Note: every value here is a machine-learned estimate of the named method's result; none was calculated or measured. Some random noise has been added.

Applied to KTaO3(110) (cubic perovskite structure) covered first with N at a coverage of 0.55 ML and then with Rh(111) (remark: not checked against measurements), surrogate r2SCAN gives the interfacial work of separation (both surfaces relaxed, impurity retained by the one that binds it more strongly) as 0.09 J/m2.
Surrogate r2SCAN+rVV10 puts the relaxed film-substrate work of separation for In(101)/C49-type ZrSi2(001) with H at a coverage of 1 ML between film and substrate (remark: this method has passed no lab check, and failed one on pairs that react) at 0.8 J/m2.
Result for a vacancy left by a missing N atom and substitutional Sb on the O site side by side in Si2N2O (Cmc21) (remark: all defects neutral), surrogate HSE06 level, binding energy: 2.28 eV.
Surrogate r2SCAN+rVV10 | CoAl(110) on Co-ended FeSi-type CoSi(111) with 1.3e15 atoms/cm² of H between them (remark: this method has passed no lab check, and failed one on pairs that react) | interfacial work of separation (both surfaces relaxed, impurity retained by the one that binds it more strongly) | 1.38 J/m²
With surrogate r2SCAN, the impurity-modified work of separation for the Pt(111)/GeO2(110) (rutile structure) interface after the addition of 5.6 Cr atoms per square nanometre (remark: not checked against measurements) is about 1.08 J/m2.
If you need the interfacial dopant segregation energy for an extra Pt atom between lattice sites at the buried interface of NiB-covered Si(001) (remark: an idealized interface), surrogate r2SCAN gives about -2.56 eV.
The surrogate r2SCAN+rVV10 functional places the relaxed work of separation (cost per unit area of detaching the film, with the impurity on the more favourable face) for TiN(001)/rock salt-type HfC(001) with 9.3 atoms of B per square nanometre between film and substrate (remark: this method has passed no lab check, and failed one on pairs that react) at 1.95 J/m².
When a complex of interstitial Na and an extra F atom between lattice sites at nearest-neighbour separation in germanium (remark: all defects neutral) is treated with surrogate HSE06, the pair binding energy is 0.81 eV.
According to surrogate HSE06, the pair binding energy (neutral charge states, negative if unbound) for the Pt_Ge substitutional defect and an extra Hf atom between lattice sites side by side in Ge equals 2.01 eV.
